Estimated by a model fitted to DFT

Task: estimate the surrogate r2SCAN+rVV10 result for YSi(010) grown on Y3Ge5(001).
Answer: work of separation 2 J/m²

Task: estimate the surrogate r2SCAN+rVV10 result for P6/mmm MgB2(0001) on Cmcm ScGe(001).
Answer: work of separation 3.3 J/m²

Task: estimate the surrogate r2SCAN+rVV10 result for the Mg(0001)/Al-terminated 211 MAX-structured Ta2AlC(0001) interface (remark: this method has passed no lab check, and failed one on pairs that react).
Answer: work of separation 1.8 J/m²

Task: estimate the surrogate r2SCAN+rVV10 result for LuIr2(110) grown on CoPt(101).
Answer: work of separation 3.6 J/m²

Task: estimate the surrogate r2SCAN+rVV10 result for Pm-3m BaZrO3(100) on P-4m2 AlInP2(001) [zincblende (100)].
Answer: work of separation 1.3 J/m²

Q: What does surrogate r2SCAN+rVV10 give for CuSe2(010) grown on GeSb2Te4(0001) (remark: this method failed a lab check: work of separation)?
A: The work of separation is 0.3 J/m².

Q: What does surrogate r2SCAN+rVV10 give for the Os(0001)/ZrO2(100) (polar orthorhombic hafnia type) interface (remark: this method failed a lab check: a work of adhesion's change between two substrates)?
A: The work of separation is 1.8 J/m².

Q: What does surrogate r2SCAN+rVV10 give for Nb(110) grown on Li2CeP2(0001) (remark: this method failed a lab check: work of separation)?
A: The work of separation is 2 J/m².

Q: What does surrogate r2SCAN+rVV10 give for Ir(100) grown on Ni2B(110)?
A: The work of separation is 4.9 J/m².

Q: What does surrogate r2SCAN+rVV10 give for Im-3m Mo(110) on R32 Ni3Se2(10-11)?
A: The work of separation is 2.8 J/m².

Task: estimate the surrogate r2SCAN+rVV10 result for PrCd(110) grown on GaAs(100) (remark: this method failed a lab check: work of separation).
Answer: work of separation 2 J/m²

Task: estimate the surrogate r2SCAN+rVV10 result for Sc5Ge3(10-10) grown on BeTe(110) (remark: this method failed a lab check: work of separation).
Answer: work of separation 1.5 J/m²